Rough figures, taken from calculations and perturbed at random

Crystal, Case, Functional, Remark, (+1/0) thermodynamic transition level above the valence band edge [eV]
monoclinic hafnium oxide, S at the O position paired with W at the Hf position, approximate HSE06, a level of S_O–W_Hf may be missing, 2.45